# Output of a DFT surrogate for materials that may not exist (not calculations)

Q: What does ML-r2SCAN meta-GGA give for a-Ta₂O₅-TeO₂ (molar ratio 90.5:9.5) (remark: a learned potential made the glass)?
A: The zero-frequency dielectric constant is 19.4.

Task: estimate the ML-r2SCAN meta-GGA result for amorphous Zr94Y6 oxide (remark: a learned potential made the glass).
Answer: zero-frequency dielectric constant 23.9

Q: What does ML-r2SCAN meta-GGA give for a-Ba₀.₅₇Hf₀.₄₃O₀.₅₇N₀.₅₇ (remark: a learned potential made the glass)?
A: The zero-frequency dielectric constant is 17.1.

Task: estimate the ML-r2SCAN meta-GGA result for a-ZnO-B₂O₃-In₂O₃ (molar ratio 91.9:5.4:2.7) (remark: a learned potential made the glass).
Answer: zero-frequency dielectric constant 11.8

Q: What does ML-r2SCAN meta-GGA give for a-In₂O₃-ZnO-GeO₂ (molar ratio 30.7:41.8:27.5) (remark: a learned potential made the glass)?
A: The zero-frequency dielectric constant is 13.7.

Task: estimate the ML-r2SCAN meta-GGA result for a-Ge₃₂As₃₂Te₂₄P₁₂ (remark: a learned potential made the glass).
Answer: zero-frequency dielectric constant 23.6

Q: What does ML-r2SCAN meta-GGA give for a-Se₇₉As₁₇Ge₄ (remark: a learned potential made the glass)?
A: The zero-frequency dielectric constant is 9.3.

Q: What does ML-r2SCAN meta-GGA give for a-ZnO-Al₂O₃ (molar ratio 94.7:5.3) (remark: a learned potential made the glass)?
A: The zero-frequency dielectric constant is 11.6.